ML estimates for real and hypothetical materials

* CdZn2Se2S (space group Cmc21): ML-r2SCAN meta-GGA electron effective mass m* 0.15 m0
* CsK3P2O7·K2O (space group P-1): ML-r2SCAN meta-GGA electron effective mass m* 0.5 m0